These calculated values have been blurred a little, so none is exact.

The predicted maximum E_saddle among steps that move the dopant for vacancy-mediated C diffusion on the O sublattice in θ-Al₂O₃ (C2/m, monoclinic, doubly negative) (remark: At the highest saddle the closed shell isn't the lowest electronic state), using approximate HSE06, is 3.26 eV.
Within approximate HSE06, the migration barrier for 3D percolation for Feᵢ diffusion in zinc-blende BN (F4̄3m, cubic, net charge 0, unpaired electrons: 2) comes to 0.9 eV.
For InP(001) with an IrO₂ overlayer (remark: this method failed a lab check: a barrier's change between two contacts on one III–V crystal; this method failed a lab check: a barrier's change between two nitrides or other such compounds on Si or Ge), approximate r²SCAN with HSE06 band edges gives the φ_Bp as about 1.02 eV.
With the approximate HSE06 + SOC functional, the valence band step from Al₀.₁₂₅Ga₀.₈₇₅N to Al₀.₃₇₅Ga₀.₆₂₅N for an Al₀.₃₇₅Ga₀.₆₂₅N/Al₀.₁₂₅Ga₀.₈₇₅N heterostructure grown on AlN(0001) (remark: this method failed a lab check: barrier for holes) works out to about -0.28 eV.
For the dopant energy on the Ga sublattice deep inside Al₀.₂₅Ga₀.₇₅N, relative to the primary interface site for substitutional Fe on the Al or Ga site at the Al₀.₂₅Ga₀.₇₅N/GaN(0001) heterointerface (impurity sheet density 2.85×10¹⁴ cm⁻²), the approximate HSE06 value is -0.01 eV.
For the energy of segregation from the bulk of Al for Ge in plane 4 (site 3, with 2 Ge and 2 Si as neighbours) at a contact of amorphous Ti0.50(Si,Ge)0.50 on Si0.5Ge0.5, sample 1, approximate r²SCAN (VASP, unrelaxed, k points: 2) yields about -0.12 eV.
Turning to vacancy-mediated Cl diffusion on the O sublattice in bixbyite Y₂O₃ (Ia3̄, cubic, triply positive), the approximate r²SCAN migration barrier for 3D percolation amounts to about 1.9 eV.
Approximate r²SCAN with hybrid band edges | the a-Hf₀.₈Sc₀.₂O₁.₉/ML WSe₂ heterojunction (remark: a learned potential made the glass; this method failed its lab check) | valence-edge offset (barrier for holes) | about 2.56 eV
Note on vacancy-mediated Mo diffusion on the Ir sublattice in fcc Ir (Fm3̄m, cubic): energy of vacancy formation with approximate r²SCAN is about 1.22 eV.
